amorphous C66H22Si10O2 at 1.690 g/cm³; ML-r²SCAN+rVV10 (remark: a learned potential made the glass); Young's modulus: 88 GPa